Surrogate-model predictions for possibly hypothetical materials:

We ran ML-r2SCAN+rVV10 on Li2PuI6 [P-31m] and found that its SOC-corrected formation energy is -1.2 eV/atom. We ran ML-r2SCAN+rVV10 on amorphous Hf29Ta29Zr27Al15 oxide (remark: a learned potential made the glass) and found that its bond length (mean) is 2.04 angstrom.